Machine-learning estimates, not calculations

compound; method; remark; W_sep [J/m^2]
VTc(111)/FeNi3(111) junction; ML-r²SCAN+rVV10; -; 4.63
TiAlN2(110) [rock salt (100)]/YCuO2(11-20) junction; ML-r²SCAN+rVV10; this method failed a lab check: work of separation; 1.67
Ta4N5(100)/AuBr(001) junction; ML-r²SCAN+rVV10; this method failed a lab check: work of separation; 1.49
NaInSe2(10-14)/SrCl2(110) junction; ML-r²SCAN+rVV10; -; 0.38
CoSb3(110)/ThNiSn(110) junction; ML-r²SCAN+rVV10; -; 2.29
Ni2B(101)/Be(10-10) junction; ML-r²SCAN+rVV10; -; 4.28
NaH(100)/SrCN2(11-20) junction; ML-r²SCAN+rVV10; -; 0.4
Pb(110)/PrCd(111) junction; ML-r²SCAN+rVV10; -; 1.76
TbZn(100)/W5Si3(100) junction; ML-r²SCAN+rVV10; -; 3.74
Rh(110)/V2C(010) junction; ML-r²SCAN+rVV10; -; 5.5
P2/c ZnWO4(010) on Pnma Ca2Ge(001); ML-r²SCAN+rVV10; -; 1.47
Bi2O2S(021)/AlAs(111)A junction; ML-r²SCAN+rVV10; -; 1.38
TiAl3(112)/Sc4C3(110) junction; ML-r²SCAN+rVV10; this method failed a lab check: work of separation; 1.91
V2C(110)/Yb(100) junction; ML-r²SCAN+rVV10; -; 2.55
ThNi2(10-10)/HgCdO2(11-1) junction; ML-r²SCAN+rVV10; this method failed a lab check: work of separation; 4.25
ThTe(110)/NbGa3(101) junction; ML-r²SCAN+rVV10; -; 2.07
Cu3Au(111) in contact with SnO2(110); ML-r²SCAN+rVV10; this method failed a lab check: a work of adhesion's change between two substrates; 1.55
Fe4N(100)/Bi2SiO5(110) junction; ML-r²SCAN+rVV10; this method failed a lab check: work of separation; 2.29
CrB4(100)/MoSe2(0001) junction; ML-r²SCAN+rVV10; this method failed a lab check: work of separation; 1.58
CaSb2O6(10-12)/MgS(100) junction; ML-r²SCAN+rVV10; -; 0.95
Fm-3m Rh(100) on P-4m2 InGaSb2(001) [zincblende (100)]; ML-r²SCAN+rVV10; this method failed a lab check: work of separation; 3.41
Fe2B(211)/BaB2Se6(001) junction; ML-r²SCAN+rVV10; this method failed a lab check: work of separation; 1.27
Fm-3m NiSi2(110) on R-3c PrAlO3(10-14); ML-r²SCAN+rVV10; this method failed a lab check: work of separation; 1.24
Fm-3m PbTe(100) on Pa-3 MgTe2(100); ML-r²SCAN+rVV10; -; 0.34
PdHg(101)/Cr5B3(112) junction; ML-r²SCAN+rVV10; -; 3.05
Zr5Ge3(10-10)/SiS2(010) junction; ML-r²SCAN+rVV10; this method failed a lab check: work of separation; 1.65
P63/m Ti3Se4(10-10) on Pm-3m YAg(110); ML-r²SCAN+rVV10; -; 1.98
t-ZrO2(001)/FeSe2(010) junction; ML-r²SCAN+rVV10; -; 0.72
NdPt2(110)/Sb2Te(0001) junction; ML-r²SCAN+rVV10; -; 1.72
MgPd(110)/FePt(101) junction; ML-r²SCAN+rVV10; -; 3.14
NiSi2(110)/NaF(100) junction; ML-r²SCAN+rVV10; this method failed a lab check: work of separation; 0.32
α-W(110)/CaPdF6(01-12) junction; ML-r²SCAN+rVV10; this method failed a lab check: work of separation; 3.6